According to ML-r²SCAN+rVV10, ordered Hg₀.₃₇₅Zn₀.₆₂₅S (P-4) has a Young's modulus of 67 GPa.

According to ML-DFT-r2SCAN, Au6Cu2B (P-3m1) has a density of 15.8 g/cm³.

According to ML-DFT-r2SCAN, O₃SZn₄ (P-43m) has a hole polaron binding of 113 meV.

According to ML-r²SCAN+U, BaMn₄O₅ (barium manganese oxide) (P-4) has a lead of parallel spins over the best other order of -149 meV per magnetic atom.